Estimated by a model fitted to DFT

Crystal; Method; Remark; Work of separation [J/m²]
Pm-3m Cu3Au(110) on P4/mbm Nb3Si2(100); surrogate r²SCAN+rVV10; -; 3.64
Ba2SnO4(001) [I4/mmm] covered by In(101) [I4/mmm]; surrogate r²SCAN+rVV10; this method failed a lab check: work of separation; 0.76
Bi2Te2Se(0001) [R-3m] covered by TaRu(101) [P4/mmm]; surrogate r²SCAN+rVV10; this method failed a lab check: work of separation; 1.51
PdAs2(100) [Pa-3] covered by TmAu(110) [Pm-3m]; surrogate r²SCAN+rVV10; -; 2.41